BaGaP2N5 [P212121]
functional: ML-r²SCAN+rVV10
G-modulus: 74 GPa

Ag4CdFe2SnO8 [P1], Ag on Sn's site
functional: ML-DD-RSH-CAM
remark: further charges may be stable
trap level Et − Ev (0/+): 0.23 eV

K0.5Ag0.5NbO3/KTaO3 on NaTa0.25Sb0.75O3(001)
functional: an ML model of a dielectric-dependent hybrid with spin–orbit coupling
remark: this method failed a lab check
VBM of K0.5Ag0.5NbO3 relative to KTaO3: 0.83 eV

Ga2AsP(001) with a Sn4As3 overlayer
functional: ML-r²SCAN with HSE06 band edges
remark: this method failed a lab check
Schottky barrier Φn: 1.12 eV

magnesium scandium selenide (110) [#122]
functional: ML-r²SCAN+rVV10
VBM depth below vacuum: 6.19 eV

C3H15Mo3N3S4 (010) [#2], from the bulk band edges
functional: ML-hybrid DFT (HSE06)
VBM depth below vacuum: 4.54 eV

stannic iodate [#2], Li_{i} defect
functional: ML-r²SCAN+rVV10 with HSE06 band edges
remark: further charges may be stable
trap level Et − Ev (0/+): 3.09 eV

amorphous Mo41Cu27Na22B10
functional: ML-DFT (r2SCAN)
remark: a learned potential made the glass
gravimetric density: 6.24 g/cm^3